Estimates from a network trained on simulations for possibly hypothetical materials (not first-principles results)

With ML-r²SCAN, we obtain for a (001) slab of Ga2TiO5 (C2/c, monoclinic) an ionisation energy of 7.3 eV. With ML-r2SCAN+U, we obtain for a (100) slab of CuGe2O5 (P21/m, monoclinic) an ionisation energy of 7.7 eV. With ML-r²SCAN, we obtain for a (110) slab of CdZnAs4 (P21/c, monoclinic) an ionisation energy of 4.7 eV. Calculations on the (100) surface of Cd2TiON2 (Cmc21) with ML-r2SCAN+rVV10 yield an ionisation energy of 5.2 eV. Calculations on a (510) slab of Ba2Hf3O8 (C2/m, monoclinic) with ML-r²SCAN yield an ionisation energy of 5.8 eV. Calculations on the (213) surface of Cd4O3S (I-42m) with ML-r2SCAN+rVV10 yield an ionisation energy of 6.0 eV. Calculations on a (011) slab of Os4ZnAl6Si (P1, triclinic) with ML-r²SCAN yield an ionisation energy of 4.6 eV. Calculations on a (10-1) slab of Sr3CuTa2O9 (P21/c, monoclinic) with ML-r²SCAN yield an ionisation energy of 5.0 eV. With ML-r²SCAN, we obtain for a (101) slab of Cs2KZrOF5 (I4mm, tetragonal) an ionisation energy of 4.9 eV. With ML-r²SCAN, we obtain for a (10-10) slab of SrCu2GeS4 (P3221, trigonal) an ionisation energy of 4.7 eV. Calculations on the (011) surface of BiF3 (Pnma) with ML-r²SCAN yield an ionisation energy of 7.9 eV. Calculations on a (210) slab of La2(HfN2)3 (P42/nnm, tetragonal) with ML-r²SCAN yield an ionisation energy of 3.5 eV. Calculations on a (111) slab of RbDyHgTe3 (Cmcm, orthorhombic) with ML-r²SCAN (remark: 4f levels left out) yield an ionisation energy of 4.8 eV. With ML-r2SCAN+rVV10, we obtain for a (10-14) slab of RbScO2 (R-3m, rhombohedral) an ionisation energy of 3.7 eV. With ML-r²SCAN, we obtain for a (20-1) slab of KBaYS3 (C2/m, monoclinic) an ionisation energy of 4.4 eV. With ML-r²SCAN, we obtain for a (10-1) slab of SrCa2SbO6 (P1, triclinic) an ionisation energy of 5.0 eV.